Neural-network predictions for materials that may not exist.

Calculations on CuZn(110) on a tungsten carbide-structured MoC(10−10) substrate with ML-r2SCAN+rVV10 (remark: this method failed a lab check) yield an interface separation energy of 3.27 J m-2. Calculations on Mg(0001) on a zircon-structured YPO4(100) substrate with ML-r2SCAN+rVV10 (remark: this method failed a lab check) yield an interface separation energy of 0.61 J m-2. With ML-r2SCAN+rVV10, we obtain for CuPd(110) on a lithium niobate-structured LiNbO3(11−20) substrate (remark: this method failed a lab check) an interface separation energy of 1.05 J m-2. With ML-r2SCAN+rVV10, we obtain for Sn(100) on a B-type pentoxide-structured Ta2O5(110) substrate (remark: this method failed a lab check) an interface separation energy of 0.61 J m-2. With ML-r2SCAN+rVV10, we obtain for Rh(001) on a B-terminated CuAl2-structured Mo2B(001) substrate (remark: this method failed a lab check) an interface separation energy of 5.35 J m-2. With ML-r2SCAN+rVV10, we obtain for Mo(110) on a monazite-structured LaPO4(001) substrate (remark: this method failed a lab check) an interface separation energy of 1.14 J m-2. Calculations on Ni(111) on a rock salt-structured MgO(110) substrate with ML-r2SCAN+rVV10 (remark: this method failed a lab check) yield an interface separation energy of 2.10 J m-2. Calculations on Co(0001) on IrO2(110) (rutile structure) with ML-r2SCAN+rVV10 (remark: this method failed a lab check) yield an interface separation energy of 2.90 J m-2. With ML-r2SCAN+rVV10, we obtain for Mo(110) on an Al-terminated aluminium diboride-structured AlB2(10−14) substrate (remark: this method failed a lab check) an interface separation energy of 3.94 J m-2. Calculations on Re(0001) on a monazite-structured LaPO4(001) substrate with ML-r2SCAN+rVV10 (remark: this method failed a lab check) yield an interface separation energy of 1.00 J m-2. With ML-r2SCAN+rVV10, we obtain for Ni(111) on a Ti-terminated Mn5Si3-structured Ti5Si3(10−11) substrate (remark: this method failed a lab check) an interface separation energy of 4.28 J m-2. With ML-r2SCAN+rVV10, we obtain for Zn(0001) on a valentinite-structured Sb2O3(100) substrate (remark: this method failed a lab check) an interface separation energy of 0.30 J m-2. Calculations on Ta(110) on Si-ended Mo3Si(110) (A15 structure) with ML-r2SCAN+rVV10 (remark: this method failed a lab check) yield an interface separation energy of 4.60 J m-2. With ML-r2SCAN+rVV10, we obtain for Cd(0001) on CoSi2(111) (fluorite structure) (remark: this method failed a lab check) an interface separation energy of 1.61 J m-2. Calculations on Rh(001) on an andalusite-structured Al2SiO5(001) substrate with ML-r2SCAN+rVV10 (remark: this method failed a lab check) yield an interface separation energy of 1.19 J m-2. With ML-r2SCAN+rVV10, we obtain for V(110) on a SrO-terminated cubic perovskite-structured SrTiO3(001) substrate (remark: this method failed a lab check) an interface separation energy of 1.47 J m-2. Calculations on Ag(001) on a rock salt-structured NbN(110) substrate with ML-r2SCAN+rVV10 (remark: this method failed a lab check) yield an interface separation energy of 2.08 J m-2. Calculations on Sb(0001) on a rock salt-structured TaC(001) substrate with ML-r2SCAN+rVV10 (remark: this method failed a lab check) yield an interface separation energy of 0.72 J m-2. Calculations on W(110) on a fluorite-structured BaF2(111) substrate with ML-r2SCAN+rVV10 (remark: this method failed a lab check) yield an interface separation energy of 0.69 J m-2. With ML-r2SCAN+rVV10, we obtain for AgMg(110) on a fluorite-structured PbF2(111) substrate (remark: this method failed a lab check) an interface separation energy of 0.90 J m-2. Calculations on Ca(001) on a BaO-terminated cubic perovskite-structured BaZrO3(001) substrate with ML-r2SCAN+rVV10 (remark: this method failed a lab check) yield an interface separation energy of 0.80 J m-2. Calculations on CoAl(110) on a tugarinovite-structured MoO2(010) substrate with ML-r2SCAN+rVV10 (remark: this method failed a lab check) yield an interface separation energy of 2.00 J m-2. With ML-r2SCAN+rVV10, we obtain for Sb(0001) on a β-YF3-structured YF3(010) substrate (remark: this method failed a lab check) an interface separation energy of 0.21 J m-2. With ML-r2SCAN+rVV10, we obtain for Pd(111) on a HfO2(001) (tetragonal zirconia type) substrate (remark: this method failed a lab check) an interface separation energy of 1.23 J m-2.